* melt-quenched amorphous Al15.6La9.6Ca7.6Hf7.2O59.9: ML-r2SCAN+rVV10 (remark: a learned potential made the glass) energy of formation ΔE_f -3.49 eV per atom
* melt-quenched amorphous Si30.6Ca2.8Sr2.1O61.2N3.2: ML-r2SCAN+rVV10 (remark: a learned potential made the glass) energy of formation ΔE_f -2.90 eV per atom
* melt-quenched amorphous Hf29.3Al5Zn3.8O45.8N16.1: ML-r2SCAN+rVV10 (remark: a learned potential made the glass) energy of formation ΔE_f -2.97 eV per atom
* melt-quenched amorphous Si20.7Ca12.7Y5O61.6: ML-r2SCAN+rVV10 (remark: a learned potential made the glass) energy of formation ΔE_f -3.26 eV per atom
* amorphous Al61Ta39 oxide: ML-r2SCAN+rVV10 (remark: a learned potential made the glass) energy of formation ΔE_f -3.12 eV per atom
* melt-quenched amorphous Ga18Si11.2Mg10.8O60.1: ML-r2SCAN+rVV10 (remark: a learned potential made the glass) energy of formation ΔE_f -2.53 eV per atom
* melt-quenched amorphous In28.2W5.8Hf2.2O63.9: ML-r2SCAN+rVV10 (remark: a learned potential made the glass) energy of formation ΔE_f -2.02 eV per atom
* melt-quenched amorphous Si28.7Hf4.7O66.7: ML-r2SCAN+rVV10 (remark: a learned potential made the glass) energy of formation ΔE_f -3.05 eV per atom
* melt-quenched amorphous Ga27.7Hf10.2O62: ML-r2SCAN+rVV10 (remark: a learned potential made the glass) energy of formation ΔE_f -2.51 eV per atom
* amorphous Se89Hf11 oxide: ML-r2SCAN+rVV10 (remark: a learned potential made the glass) energy of formation ΔE_f -1.32 eV per atom
* melt-quenched amorphous Si28.2Mg4.2Al2.8O64.8: ML-r2SCAN+rVV10 (remark: a learned potential made the glass) energy of formation ΔE_f -2.98 eV per atom
* amorphous Ta47Te30N23 at 3.056 g/cm³: ML-r2SCAN+rVV10 (remark: a learned potential made the glass) energy of formation ΔE_f -0.27 eV per atom
* melt-quenched amorphous Ta25.5Si1.7W1.4O71.4: ML-r2SCAN+rVV10 (remark: a learned potential made the glass) energy of formation ΔE_f -2.98 eV per atom
* melt-quenched amorphous Si18Zr9B7.6O65.4: ML-r2SCAN+rVV10 (remark: a learned potential made the glass) energy of formation ΔE_f -3.03 eV per atom
* a-CoAl (atomic ratio Co:Al = 87:13): ML-r²SCAN (remark: a learned potential made the glass) energy of formation ΔE_f 0.01 eV per atom
* melt-quenched amorphous Zr31Ta2O67: ML-r2SCAN+rVV10 (remark: a learned potential made the glass) energy of formation ΔE_f -3.63 eV per atom